Throughout this document, values are a machine-learned model's estimates of what the named functional would produce, not calculations or measurements. Some random noise has been added.

With exchange and correlation described by ML-estimated r²SCAN, the dopant segregation energy for one antimony atom in place of a host Si atom sitting between the a-Mg$_{0.8}$Al$_{0.2}$O$_{1.1}$ film and the Si(001) surface (remark: an idealized interface; a learned potential made the glass) is 0.18 eV.
Result for a single chromium interstitial sitting between the NiSi$_2$ (fluorite type) film and the Ge(001) surface (remark: an idealized interface), ML-estimated r²SCAN level, bulk-to-interface segregation energy: -3.9 eV.
If ML-estimated HSE06 is used for Bi on In's site next to Pt on In's site in bixbyite In2O3 (Ia-3), the resulting pair binding energy (neutral pair from neutral constituents, positive = bound) is about 0.5 eV.
Evaluating the segregation energy (dopant energy at the best interface site minus that inside the semiconductor) for the AuGa/Ge(110) heterointerface hosting one fluorine atom in an interstitial position (remark: an idealized interface) with ML-estimated r²SCAN gives -1.52 eV.
The interface segregation energy (lowest-energy interface site minus semiconductor bulk site) for an interface between Pt and Ge(001) containing beryllium substituting for Ge (remark: an idealized interface), according to ML-estimated r²SCAN, is -1.3 eV.
Property: Eb (neutral pair from neutral constituents, energy cost of separating the pair); system: interstitial Ta adjacent to O-site Si (Ta_i–Si_O) in rutile (TiO2); ML-estimated HSE06 value: -0.3 eV.
